# Machine-learning estimates for materials that may not exist (not first-principles results)

Ba3Ce2O7 (space group P-3) by ML-r2SCAN and HSE06 -> ε(0) 24.5
tetragonal NbAs(101)/trigonal AgScSe2(0001) by ML-r2SCAN+rVV10 (remark: this method failed a lab check) -> work of separation W_sep 1.32 J/m^2